Estimates for ideal, clean interfaces

hexagonal TaGe2(10-10)/cubic MgCu2(100)
functional: estimated r2SCAN+rVV10
work of separation: 2.7 J m⁻²

cubic TmAu(100)/tetragonal Fe2B(101)
functional: estimated r2SCAN+rVV10
work of separation: 3.4 J m⁻²